Approximate values from a learned model for known or invented materials (not simulated directly)

Crystal; Symmetry; Theory; n (E ∥ c, λ = 589 nm)
ScBeAsS; P3m1; ML-r2SCAN+rVV10 shifted to the HSE06 gap; 3.5
Mg₃Tl₂Ge₃Sb₂F₃₀; Pbca; ML-r2SCAN shifted to the HSE06 gap; 1.5
In2ZrF6; P-3m1; ML-r2SCAN shifted to the HSE06 gap; 1.8
Na2HfH6; P-62m; ML-r2SCAN shifted to the HSE06 gap; 2.0
Na₅NICl; Imm2; ML-r2SCAN shifted to the HSE06 gap; 2.0
AgCrTe₂; R3m; ML-r2SCAN+rVV10 shifted to the HSE06 gap; 3.9
La₁₅Lu₂Sc₃Ni₁₀O₄₀; Cm; ML-r2SCAN+U shifted to the HSE06 gap; 2.1
BiCuPtSe₃; P2₁2₁2₁; ML-r2SCAN shifted to the HSE06 gap; 4.8